Surrogate-model predictions

wurtzite GaN, Y-for-Ga substitution neighboring a Be-for-Ga substitution (Y$_{\mathrm{Ga}}$–Be$_{\mathrm{Ga}}$)
functional: surrogate HSE
binding energy (positive if they attract) (Be_Ga(0) + Y_Ga(0) → Be_Ga–Y_Ga(0)): 0.36 eV

2H-WS$_{2}$ (space group P6$_{3}$/mmc), O interstitial defect neighboring an Al-for-W substitution (O$_{\mathrm{i}}$–Al$_{\mathrm{W}}$)
functional: ML-HSE
binding energy (positive if they attract) (Fermi level at the conduction band's bottom): -0.39 eV

cubic SiC (space group F$\bar{4}$3m), As$_{\mathrm{i}}$ migration, 3C, 1- charge state
functional: ML-estimated HSE
migration barrier: 1.8 eV

monoclinic HfO2 (space group P21/c), vacancy of Hf next to a vacancy of Hf
functional: surrogate HSE
binding energy (positive if they attract) (v_Hf(-2) + v_Hf(-2) → v_Hf–v_Hf(-4)): 1.39 eV

α-Al2O3 (space group R-3c), Y on Al's site next to interstitial vanadium (V, which isn't a vacancy)
functional: ML-predicted HSE
remark: shallow levels aren't counted
transition level above valence band (-1/-2): 8.01 eV

beta-Ga$_{2}$O$_{3}$, Ga self-interstitial neighboring a Li-for-Ga substitution (Ga$_{\mathrm{i}}$–Li$_{\mathrm{Ga}}$)
functional: ML-HSE
binding energy (positive if they attract) (Li_Ga(0) + Ga_i(+3) → Li_Ga–Ga_i(+3)): 2.19 eV

diamond cubic Si (space group Fd-3m), Ag on Si's site next to Te on Si's site
functional: ML-predicted HSE
binding energy (positive if they attract) (Ag_Si(0) + Te_Si(+1) → Ag_Si–Te_Si(+1)): 1.68 eV

m-ZrO$_{2}$, Mn interstitial defect neighboring an Al-for-Zr substitution (Mn$_{\mathrm{i}}$–Al$_{\mathrm{Zr}}$)
functional: ML-HSE
remark: shallow levels aren't counted
transition level above valence band (+3/+2): 1.59 eV

wurtzite AlN (space group P63mc), Fe on Al's site next to Zr on Al's site
functional: ML-HSE
remark: shallow levels aren't counted
transition level below conduction band (0/-1): 0.76 eV

β-Si$_{3}$N$_{4}$ (space group P6$_{3}$/m), Cr interstitial defect neighboring a B-for-Si substitution (Cr$_{\mathrm{i}}$–B$_{\mathrm{Si}}$)
functional: ML-predicted HSE
remark: shallow levels aren't counted
transition level above valence band (0/-1): 4.34 eV

alpha-quartz SiO2 (space group P3221), F on O's site next to Nb on Si's site
functional: ML-HSE
binding energy (positive if they attract) (Fermi level at the valence band's top): -0.48 eV

ZnSe (space group F-43m), Lu migration by the vacancy mechanism, zinc-blende, on Zn's site, paired with a vacancy of Zn, charge -1
functional: ML-estimated HSE
migration barrier: 1.68 eV

ZnS (space group F-43m), Ti migration by the interstitial mechanism, zinc-blende, charge +1
functional: estimated r²SCAN
migration barrier: 1.36 eV

zinc-blende InP (space group F$\bar{4}$3m), Si-for-P substitution neighboring a Nb-for-In substitution (Si$_{\mathrm{P}}$–Nb$_{\mathrm{In}}$)
functional: surrogate HSE
remark: shallow levels aren't counted
transition level above valence band (+1/0): 1.11 eV

wurtzite ZnO (space group P6_3mc), pair made of a boron dopant on a zinc site and interstitial zinc
functional: ML-estimated HSE
remark: shallow levels aren't counted
transition level below conduction band (+3/+1): 0.52 eV

c-In$_{2}$O$_{3}$, Na-for-In substitution neighboring a Hf-for-In substitution (Na$_{\mathrm{In}}$–Hf$_{\mathrm{In}}$)
functional: ML-HSE
binding energy (positive if they attract) (Fermi level at mid-gap): 1.01 eV

hexagonal WSe$_{2}$ (space group P6$_{3}$/mmc), Ru$_{\mathrm{i}}$ migration, bulk 2H, 2+ charge state
functional: ML-predicted HSE
migration barrier: 1.57 eV

zinc-blende GaAs (space group F$\bar{4}$3m), Ti-for-Ga substitution neighboring a S-for-As substitution (Ti$_{\mathrm{Ga}}$–S$_{\mathrm{As}}$)
functional: ML-HSE
binding energy (positive if they attract) (S_As(+1) + Ti_Ga(0) → S_As–Ti_Ga(+1)): 0.19 eV

tetragonal SnO$_{2}$ (space group P4$_{2}$/mnm), Mo$_{\mathrm{i}}$ migration, rutile, 2+ charge state
functional: estimated r²SCAN
migration barrier: 1.43 eV

La2O3 (space group P-3m1), Cl migration by the vacancy mechanism, hexagonal, on O's site, paired with a vacancy of O, charge +1
functional: ML-estimated HSE
migration barrier: 2.75 eV

cubic AlAs, Fe interstitial defect neighboring a C-for-As substitution (Fe$_{\mathrm{i}}$–C$_{\mathrm{As}}$)
functional: ML-predicted HSE
binding energy (positive if they attract) (between neutral defects): 1.7 eV

monoclinic HfZrO$_{4}$ (space group Pc), Li interstitial defect neighboring a Sc-for-Hf substitution (Li$_{\mathrm{i}}$–Sc$_{\mathrm{Hf}}$), ordered mixed crystal
functional: estimated HSE
binding energy (positive if they attract) (Fermi level at the conduction band's bottom): 0.07 eV

tetragonal HfSiO$_{4}$ (space group I4$_{1}$/amd), vacancy-mediated C diffusion on the O sublattice, zircon-type, 2+ charge state
functional: ML-estimated HSE
migration barrier: 2.16 eV

cubic Rh (space group Fm$\bar{3}$m), vacancy-mediated S diffusion on the Rh sublattice, fcc
functional: ML-estimated r²SCAN
migration barrier: 1.23 eV